1. Ba2AlZn2 in R-3m: ML-r2SCAN reflectance at 450 nm 49.0 %
2. hexagonal Al3NiLa3Si2 in P-62m: ML-r2SCAN interband ε2 at 2 eV 25.0
3. triclinic Rb6Te2W12O45 in P1: ML-r2SCAN maximum effective transverse piezoelectric coefficient e31,f 0.60 C/m²
4. rhombohedral HfH2Br2 in R-3m: ML-r²SCAN with spin–orbit coupling r2SCAN band gap with spin-orbit coupling 2.35 eV
5. triclinic In2ZnF6 in P-1: ML-r²SCAN+U and HSE06 infrared intensity sum 2468 km/mol
6. GaAs/AlGaAs (Al content 56.25%) heterostructure grown on InP(001): ML-HSE06 with spin–orbit coupling predicted band gap of the first layer 0.67 eV
7. tetragonal Sn4Co5Si in P4/mmm: ML-r2SCAN site magnetic moment (max.) 0.99 Bohr magnetons
8. orthorhombic Ni2Cs3I4Br3 in Imm2: ML-r²SCAN+rVV10 atomisation energy per atom including spin-orbit effects 2.83 eV/atom
9. cubic HfMg6Se8 in Fm-3m: ML-r2SCAN electronic band gap at the r2SCAN level without SOC 2.13 eV
10. Sc2Ni3Zn2 in R-3m: ML-r2SCAN interband ε2 at 1.25 eV 27.7
11. tetragonal RuTa2Ce2 in I4/mmm: ML-r2SCAN interband ε2 at 0.5 eV 84
12. monoclinic Au2Ce2Rb2Se17S in C2/m: ML-r²SCAN+rVV10 ΔHf (incl. SOC) -0.74 eV/atom
13. orthorhombic AuMgAg2F7 in Imma, (110) surface, from the bulk band edges: ML-HSE06 conduction band minimum below the vacuum level 5.41 eV
14. rhombohedral TiSmSbF6 in R3m: ML-PBEsol+U largest longitudinal piezoelectric modulus d 12.9 pC/N
15. cubic Ti4Co3CaO12 in Im-3: ML-r²SCAN+U elastic constant C44 111.3 GPa
16. orthorhombic Fe4Hf3Ge2Si2 in Immm: ML-r2SCAN product of electrical resistivity ρ and carrier mean free path λ 29.6 ×10⁻¹⁶ Ω m²